| formula | space group | method | estimated least direct gap [eV] |
|---|---|---|---|
| SrLaLuTiO6 | Pc, #7 | ML-HSE06 | 4.78 |
| Sr9Bi2Te6 | P-1, #2 | ML-r2SCAN+rVV10 | 1.25 |